Estimates from a network trained on simulations for possibly hypothetical materials

1. amorphous Zn0.8Be0.2O1 on monolayer WSe2: ML-r²SCAN with hybrid band edges (remark: a learned potential made the glass; this method failed a lab check) ΔEc (Zn0.8Be0.2O1 relative to WSe2) 0.26 eV
2. amorphous Ti0.6Pr0.4O1.8 on 4H-SiC: ML-r²SCAN with hybrid band edges (remark: a learned potential made the glass; this method failed a lab check; 4f levels left out) ΔEc (Ti0.6Pr0.4O1.8 relative to 4H-SiC) -0.17 eV
3. a-Ta0.7Si0.3O2.35 on a monolayer MoS2 substrate: ML-r²SCAN with hybrid band edges (remark: a learned potential made the glass; this method failed a lab check) ΔEc (Ta0.7Si0.3O2.35 relative to MoS2) 1.23 eV
4. a-Lu0.6Ga0.4O1.09P0.27 on a SiGe substrate: ML-r²SCAN with hybrid band edges (remark: a learned potential made the glass; this method failed a lab check) ΔEc (Lu0.6Ga0.4O1.09P0.27 relative to SiGe) 1.50 eV
5. a-Hf0.9Si0.1O2 on a monolayer MoS2 substrate: ML-r²SCAN with hybrid band edges (remark: a learned potential made the glass; this method failed a lab check) ΔEc (Hf0.9Si0.1O2 relative to MoS2) 2.35 eV
6. a-Mg0.8Al0.2O1.1 on a 4H-SiC substrate: ML-r²SCAN with hybrid band edges (remark: a learned potential made the glass; this method failed a lab check) ΔEc (Mg0.8Al0.2O1.1 relative to 4H-SiC) 0.13 eV
7. amorphous La1O0.91N0.39 on InGaAs2: ML-r²SCAN with hybrid band edges (remark: a learned potential made the glass; this method failed a lab check) ΔEc (La1O0.91N0.39 relative to InGaAs2) 1.60 eV
8. amorphous Ga0.7La0.3O1.29N0.14 on monolayer MoS2: ML-r²SCAN with hybrid band edges (remark: a learned potential made the glass; this method failed a lab check) ΔEc (Ga0.7La0.3O1.29N0.14 relative to MoS2) 1.85 eV
9. a-Ti0.9Al0.1O1.95 on a monolayer MoTe2 substrate: ML-r²SCAN with hybrid band edges (remark: a learned potential made the glass; this method failed a lab check) ΔEc (Ti0.9Al0.1O1.95 relative to MoTe2) -0.09 eV
10. a-Ti0.6Ca0.4O1.6 on an InAs substrate: ML-r²SCAN with hybrid band edges (remark: a learned potential made the glass; this method failed a lab check) ΔEc (Ti0.6Ca0.4O1.6 relative to InAs) 2.73 eV
11. amorphous Hf0.6La0.4O1.54N0.17 on Ge: ML-r²SCAN with hybrid band edges (remark: a learned potential made the glass; this method failed a lab check) ΔEc (Hf0.6La0.4O1.54N0.17 relative to Ge) 2.53 eV
12. amorphous Ti0.8Zn0.2O1.8 on 4H-SiC: ML-r²SCAN with hybrid band edges (remark: a learned potential made the glass; this method failed a lab check) ΔEc (Ti0.8Zn0.2O1.8 relative to 4H-SiC) -0.29 eV
13. amorphous Tm2O3 on GaSb: ML-r²SCAN with hybrid band edges (remark: a learned potential made the glass; this method failed a lab check; 4f levels left out) ΔEc (Tm2O3 relative to GaSb) 2.13 eV
14. a-SnO1.22N0.52 on a GaN substrate: ML-r²SCAN with hybrid band edges (remark: a learned potential made the glass; this method failed a lab check) ΔEc (Sn1O1.22N0.52 relative to GaN) -0.75 eV
15. a-Ba0.7Mg0.3O on an AlGaAs2 substrate: ML-r²SCAN with hybrid band edges (remark: a learned potential made the glass; this method failed a lab check) ΔEc (Ba0.7Mg0.3O1 relative to AlGaAs2) 0.79 eV
16. a-Nd0.9Mg0.1O1.45 on a monolayer WSe2 substrate: ML-r²SCAN with hybrid band edges (remark: a learned potential made the glass; this method failed a lab check; 4f levels left out) ΔEc (Nd0.9Mg0.1O1.45 relative to WSe2) 2.82 eV